Machine-learning estimates, not calculations

Task: estimate the surrogate r²SCAN+rVV10 result for NiB(010) [Cmcm] grown on Na(111) [Im-3m].
Answer: ideal work of separation (W_sep) 1.38 J/m²

Task: estimate the surrogate r²SCAN+rVV10 result for Im-3m Ta(100) on Pcca BiGaO3(001) (remark: this method failed a lab check: work of separation).
Answer: ideal work of separation (W_sep) 2.55 J/m²

Q: What does surrogate r²SCAN+rVV10 give for Tl(10-11) [P63/mmc] grown on Hf3AlN(010) [Cmcm]?
A: The ideal work of separation (W_sep) is 2.37 J/m².

Q: What does surrogate r²SCAN+rVV10 give for Mo2C(111) [Pbcn] grown on RuGe(100) [P213] (remark: this method failed a lab check: work of separation)?
A: The ideal work of separation (W_sep) is 3.87 J/m².

Q: What does surrogate r²SCAN+rVV10 give for CaTiO3(010) [Pnma] grown on FeP2(101) [Pnnm]?
A: The ideal work of separation (W_sep) is 1.84 J/m².

Q: What does surrogate r²SCAN+rVV10 give for MnBi(10-10) [P63/mmc] grown on FePt(101) [P4/mmm]?
A: The ideal work of separation (W_sep) is 2.19 J/m².

Task: estimate the surrogate r²SCAN+rVV10 result for Mo(100) [Im-3m] grown on ZnIn2Te4(001) [I-4] (remark: this method failed a lab check: work of separation).
Answer: ideal work of separation (W_sep) 2.66 J/m²

Task: estimate the surrogate r²SCAN+rVV10 result for Zr3AlN(001) [Cmcm] grown on YB6(111) [Pm-3m].
Answer: ideal work of separation (W_sep) 2.51 J/m²

Task: estimate the surrogate r²SCAN+rVV10 result for Ir2P(110) [Fm-3m] grown on Cu3TaSe4(110) [P-43m] (remark: this method failed a lab check: work of separation).
Answer: ideal work of separation (W_sep) 1.3 J/m²

Q: What does surrogate r²SCAN+rVV10 give for P-3m1 Ti2O(01-11) on F-43m AlAs(100) (remark: this method failed a lab check: work of separation)?
A: The ideal work of separation (W_sep) is 2.18 J/m².

Task: estimate the surrogate r²SCAN+rVV10 result for GeO2(110) [P42/mnm] grown on SnF3(110) [Fm-3m].
Answer: ideal work of separation (W_sep) 0.88 J/m²

Task: estimate the surrogate r²SCAN+rVV10 result for CaSnO3(001) [Pnma] grown on BaAu2P4(001) [Fddd].
Answer: ideal work of separation (W_sep) 1.09 J/m²

Q: What does surrogate r²SCAN+rVV10 give for Co(111) [Fm-3m] grown on Nb3Si2(111) [P4/mbm]?
A: The ideal work of separation (W_sep) is 3.89 J/m².

Q: What does surrogate r²SCAN+rVV10 give for Zr5Si3(10-10) [P63/mcm] grown on ScAuSn(110) [F-43m] (remark: this method failed a lab check: work of separation)?
A: The ideal work of separation (W_sep) is 3.1 J/m².

Q: What does surrogate r²SCAN+rVV10 give for Ca4Sb2O(001) [I4/mmm] grown on MgS(100) [Fm-3m]?
A: The ideal work of separation (W_sep) is 0.39 J/m².

Task: estimate the surrogate r²SCAN+rVV10 result for Ta3AlC2(0001) [P63/mmc] grown on SrPd5(0001) [P6/mmm].
Answer: ideal work of separation (W_sep) 5.26 J/m²